Machine-learning estimates, not calculations

crystal & symmetry & system & functional & remark & result \\
\hline
ordered Hf$_{0.5}$Zr$_{0.5}$O$_2$ & Pc, no. 7 & (W$_{\mathrm{Hf}}$ + In$_{\mathrm{Zr}}$) complex, atomically ordered alloy & ML-estimated HSE06 & - & complex binding energy (energy cost of separating the pair) for Fermi level at the host's own trapped hole's level 0.05 eV \\
4H-SiC & P63mc & Al on Si's site next to Cl on Si's site & ML-predicted HSE06 & - & complex binding energy (energy cost of separating the pair) for neutral pair from neutral constituents 2.71 eV \\
cubic diamond (carbon) & - & (F$_{\mathrm{i}}$ + F$_{\mathrm{i}}$) complex & ML-estimated HSE06 & - & complex binding energy (energy cost of separating the pair) for n-type limit, E$_F$ = E$_c$ -0.9 eV \\
low quartz (silicon(IV) oxide) & - & (O$_{\mathrm{i}}$ + F$_{\mathrm{i}}$) complex & ML-estimated HSE06 & shallow levels aren't counted & donor level (0/+1) above E$_v$ 0.61 eV \\
monoclinic hafnium dioxide & P2$_1$/c, no. 14 & (Co$_{\mathrm{i}}$ + Sc$_{\mathrm{Hf}}$) complex & surrogate HSE06 & - & complex binding energy (energy cost of separating the pair) for E$_F$ = E$_v$ + E$_g$/2 0.74 eV \\
cubic yttrium(III) oxide & Ia-3, no. 206 & (Li$_{\mathrm{i}}$ + W$_{\mathrm{Y}}$) complex & estimated HSE06 & - & complex binding energy (energy cost of separating the pair) for W$_{\mathrm{Y}}$[0] + Li$_{\mathrm{i}}$[+1] -> (W$_{\mathrm{Y}}$-Li$_{\mathrm{i}}$)[+1] 0.33 eV \\
zinc-blende aluminium arsenide & - & Mo$_{\mathrm{i}}$ migration, q = +1 & estimated HSE06 & - & migration barrier 1.61 eV \\
2H-molybdenum(IV) sulfide & - & (Li$_{\mathrm{i}}$ + Fe$_{\mathrm{Mo}}$) complex & surrogate HSE06 & - & complex binding energy (energy cost of separating the pair) for p-type limit, E$_F$ = E$_v$ -0.05 eV \\
YOF & R-3m & As migration by the interstitial mechanism, rhombohedral, charge -1 & surrogate HSE06 & - & migration barrier 1.13 eV \\
alpha-Al2O3 & R-3c & Ga on Al's site next to interstitial C & ML-estimated HSE06 & - & complex binding energy (energy cost of separating the pair) for Ga$_{\mathrm{Al}}$[0] + C$_{\mathrm{i}}$[-1] -> (Ga$_{\mathrm{Al}}$-C$_{\mathrm{i}}$)[-1] 0.33 eV \\
zinc-blende gallium(III) antimonide & - & Ga-vacancy-assisted migration of Ga-site P, q = -1 & ML-r2SCAN & - & migration barrier 1.94 eV \\
hexagonal lanthanum(III) oxide & - & S$_{\mathrm{i}}$ migration, q = 0 & ML-HSE06 & - & migration barrier 0.96 eV \\
wurtzite gallium mononitride & P6$_3$mc, no. 186 & (S$_{\mathrm{N}}$ + Hf$_{\mathrm{Ga}}$) complex & ML-HSE06 & - & complex binding energy (energy cost of separating the pair) for p-type limit, E$_F$ = E$_v$ -0.75 eV \\
2H-tungsten(IV) selenide & P6$_3$/mmc, no. 194 & (Ta$_{\mathrm{W}}$ + C$_{\mathrm{W}}$) complex & ML-estimated HSE06 & - & complex binding energy (energy cost of separating the pair) for C$_{\mathrm{W}}$[0] + Ta$_{\mathrm{W}}$[-1] -> (C$_{\mathrm{W}}$-Ta$_{\mathrm{W}}$)[-1] 0.25 eV \\
rutile germanium oxide & - & C$_{\mathrm{i}}$ migration, q = +2 & ML-predicted r2SCAN & - & migration barrier 1.54 eV \\
ZrSiO4 & I41/amd & Ta migration by the interstitial mechanism, zircon-type, charge +2 & ML-estimated r2SCAN & - & migration barrier 0.46 eV \\